Approximate values from a learned model for known or invented materials (not calculations)

Si7IrO16 (P3m1) by ML-r2SCAN -> predicted band gap Eg 0.9 eV